Machine-learning estimates for materials that may not exist (not first-principles results)

Q: What does ML-r2SCAN meta-GGA give for the (100) surface of PtAlO4 (I41md)?
A: The E_vac − E_F is 7.05 eV.

Task: estimate the ML-r2SCAN meta-GGA result for Pt5Mo2Y (P-31c).
Answer: bulk modulus 219 GPa